compound & space group & system & method & remark & result \\
\hline
K2NiS2 & Immm, No. 71 & temperature: 300 & ML-r2SCAN meta-GGA & - & isotropic average of the lattice thermal conductivity tensor at 300 K without isotopic disorder (phonon Boltzmann equation, r2SCAN meta-GGA) 4.5 W m-1 K-1 \\
Sc9Mo2Se4N3 & I4/m, No. 87 & - & ML-r2SCAN meta-GGA & - & E_form -1.46 eV atom⁻¹ \\
Hf3TaMn9InPt2 & R-3m, No. 166 & - & ML-r2SCAN meta-GGA & - & plasma energy ħω_p 1.63 eV \\
cubic ScAuSn(110)/orthorhombic gadolinium scandate (110) interface & - & - & ML-r2SCAN+rVV10 with HSE06 band edges & 4f levels left out & VBO (ScAuSn − GdScO3) 3.94 eV \\
Au3Cu3Se2S8 & P1, No. 1 & native S interstitial, growth conditions giving the lowest defect formation energy & ML-r2SCAN with HSE06 band edges & further charges may be stable & defect formation enthalpy with the Fermi energy at midgap 1.22 eV \\
CaAgSi & Imm2 & - & ML-r2SCAN meta-GGA & - & estimated band gap 0.00 eV \\
Li3Cr2Mg4C3 & P-6m2 & (10-11) surface & ML-r2SCAN meta-GGA & - & γ_surf 0.96 J m⁻² \\
Ca2Ir3Ga5 & Ibam, No. 72 & (100)-oriented surface & ML-r2SCAN meta-GGA & - & γ_surf 1.19 J m⁻² \\
amorphous La38Al31Ta31 oxide & - & - & ML-HSE06 hybrid DFT & a learned potential made the glass & estimated Eg (with band tails) 5.21 eV \\
a-NbYO4 gate dielectric on AlGaAs2 & - & - & ML-r2SCAN with hybrid band edges & a learned potential made the glass; this method failed a lab check & CBO (NbYO4 − AlGaAs2) 0.35 eV \\
ScTa4B6 & Cmmm & neutral Sc vacancy, Sc-rich & ML-r2SCAN meta-GGA & - & E_f 4.46 eV \\
KZn2Po2 & P-1 & temperature: 300 & ML-r2SCAN meta-GGA & - & isotropic average of the lattice thermal conductivity tensor at 300 K without isotopic disorder (phonon Boltzmann equation, r2SCAN meta-GGA) 0.63 W m-1 K-1 \\
Ra4Hf3O10 & Pnma & Cl on O's site & ML-r2SCAN with HSE06 band edges & further charges may be stable & (+/0) charge transition level above the VBM 4.99 eV \\
V3B2 contact on zinc oxide (000-1) & - & - & ML-r2SCAN with HSE06 band edges & this method failed a lab check & barrier height ΦBn 0.11 eV \\
glassy H0.38Si0.35Mg0.27 (mass density 2.175 g cm⁻³) & - & - & ML-r2SCAN+rVV10 & a learned potential made the glass & Young's modulus (Y) 73 GPa \\
CsBrF6 & R-3, No. 148 & - & ML-HSE06 hybrid DFT & - & ion-clamped dielectric constant 2.38 \\
cubic Na3AlH6 & - & - & ML-r2SCAN meta-GGA & - & hole effective mass 1.15 m_0 \\
Y3MnO6 & Cmc21, No. 36 & (100)-oriented surface & ML-r2SCAN+U+rVV10 & - & ionization potential (IP) 3.92 eV \\
Zr3O3N2 & Cm, No. 8 & - & ML-r2SCAN meta-GGA & - & shear modulus G 73 GPa \\
CaMo2O4(AsO4)2 & P21/c, No. 14 & - & ML-r2SCAN meta-GGA & - & average electron effective mass 5.4 m_0 \\
crystalline MoRu in contact with a-Al2O3, interfacial oxygen 7 nm⁻² & - & - & ML-r2SCAN meta-GGA & a learned potential made the glass; this method failed a lab check & effective gate work function φm,eff 5.25 eV \\
amorphous Lu22Si13Se65 & - & - & ML-r2SCAN+rVV10 & a learned potential made the glass & energy of formation from the elements -1.10 eV atom⁻¹ \\
K6LiMgGa4Ge4 & Pnma, No. 62 & (101)-oriented surface & ML-r2SCAN meta-GGA & - & ionization potential (IP) 2.32 eV \\
ordered Li1.25Na0.75MoO4 & P1, No. 1 & antisite Li on the Na sublattice & ML-HSE06 hybrid DFT & further charges may be stable & (+/0) charge transition level above the VBM 1.09 eV \\